Rough figures, taken from calculations and perturbed at random

- HfZrO4 (space group Pc), Pt migration by the interstitial mechanism, ordered ferroelectric, charge 0: approximate hybrid DFT (HSE06) migration barrier Em in the [1 0 0] direction 0.62 eV
- zinc-blende indium phosphide (space group F-43m, cubic), Zn substituting for In next to an In vacancy (Zn_In–V_In): approximate hybrid DFT (HSE06) (remark: Zn_In–v_In(0) can rearrange into a lower defect; the host may rearrange around Zn_In–v_In(0); Zn_In–v_In can rearrange into a lower defect; v_In(0) can rearrange into a lower defect; the host may rearrange around v_In(0); v_In can rearrange into a lower defect) pair binding energy (positive if bound) for neutral pair from neutral constituents 1.9 eV
- monoclinic hafnium oxide (space group P21/c, monoclinic), N substituting for O next to Sc substituting for Hf (N_O–Sc_Hf): approximate hybrid DFT (HSE06) pair binding energy (positive if bound) for (N_O-Sc_Hf)• formed from N_O•• + Sc_Hf′ 0.69 eV
- germanium dioxide (space group P42/mnm, tetragonal), interstitial Mo diffusion, rutile, doubly positive, unpaired electrons: 2: approximate hybrid DFT (HSE06) migration barrier Em in the [0 0 1] direction 2.32 eV